Every entry in this file is a machine-learned estimate of what the listed functional would return, not a calculated or measured result. Some random noise has been added.

The short answer is that the ML-predicted HSE06 pairing energy for neutral pair from neutral constituents (energy released on pairing) for Nb at an interstitial site paired with an As-for-O substitution (Nb_i–As_O) in θ-aluminum oxide (#12) is 5.2 eV.
Note that the ML-predicted r2SCAN+rVV10 interfacial work of separation for Re(0001) on TiO₂(101) (rutile type) with Cr impurities at 3.0e14 cm⁻² trapped beneath the film (remark: this method failed a lab check: a work of adhesion's change between two substrates) is 2.0 J/m².
Entry for Pd on Ge's site next to Se on Ge's site in diamond-cubic Ge (Fd-3m): ML-predicted HSE06 E_bind (positive means attraction) for neutral defects = 1.9 eV.
Here the separation energy per unit area (after relaxation, impurity kept on the side that minimizes the energy) for the Bi(0001)/fluorite-structured CoSi₂(110) interface after the addition of 5.9 S atoms per square nanometre (remark: this method has passed no lab check, and failed one on pairs that react) is given by ML-predicted r2SCAN+rVV10 as about 0.4 J/m².
When a cluster of one Ga and two Se substituted next to a vacancy in diamond cubic Si (Fd-3m) is treated with ML-predicted HSE06, the cluster binding energy (isolated neutral vacancy and dopants minus the neutral cluster) is about 6.5 eV.
Entry for a defect pair of a P dopant on an O site and the Al interstitial in tetragonal SrTiO3 (No. 140): ML-predicted HSE06 association energy for neutral defects (energy cost of separating the pair) = 3.3 eV.
Next is the Cl interstitial trapped by the vacancy-centred Bi2V cluster in Si (remark: all defects neutral), where ML-predicted HSE06 puts the interstitial-to-cluster binding energy at 3.3 eV.
Evaluating the pair binding energy for neutral defects (positive = bound) for As on Si's site next to Be on Ge's site in zinc-blende SiGe (F-43m, an ordered alloy) with ML-predicted HSE06 gives about 1.58 eV.
For a system consisting of Be on Si's site next to interstitial Ag in diamond cubic Si (Fd-3m), the ML-predicted HSE06 binding energy (positive if they attract) (between neutral defects) is 1.96 eV.
For Mg on a host lattice site at the boundary between Si(111) and a film of Ag₃Sb (relaxed from COD 1510041) (remark: an idealized interface), ML-predicted r²SCAN gives the interface segregation energy (lowest-energy interface site minus semiconductor bulk site) as about -1.9 eV.
For the Ba–F complex (Ba_Si–F_Si) in zinc-blende SiGe (modeled as an ordered alloy), the ML-predicted HSE06 binding energy (positive if they attract) (between neutral defects) is 2.9 eV.
